Q: What does ML-r2SCAN with HSE06 band edges give for GaN(000-1) with an ErPt2 overlayer (remark: this method failed a lab check; 4f levels left out)?
A: The Schottky barrier Φ_n is 0.38 eV.